The following values are all machine-learning estimates of the named functional's results, rather than calculations or measurements. Some random noise has been added.

ML-estimated HSE06 puts the total binding energy (energy released on assembling the neutral cluster from isolated neutral defects) for the dopant-decorated vacancy SAl2V in Ge (Fd-3m) at 3.22 eV.
If ML-estimated HSE06 is used for interstitial Mn bound to the Bi3V complex in Si (Fd-3m) (remark: all defects neutral), the resulting interstitial-to-cluster binding energy is 1.6 eV.
Density functional theory with ML-estimated HSE06 puts the interstitial binding energy (relative to the existing neutral cluster and a distant neutral interstitial, positive if bound) for silicon containing an interstitial Zn atom attached to the vacancy-dopant cluster InV at about 3.8 eV.
The ML-estimated HSE06 result for the binding energy (cost of moving the two defects far apart, all species neutral) of Hf at a site normally held by Si with one Ca atom in place of a host Ge atom as its nearest neighbour in SiGe, ordered as zinc blende (the real alloy is random) is 2.5 eV.
